Estimated by a model fitted to DFT

Crystal & System & Method & Migration energy [eV] \\
\hline
monoclinic HfO2 & +1 state of the N_O-V_O pair & ML-predicted HSE06 & 2.32 \\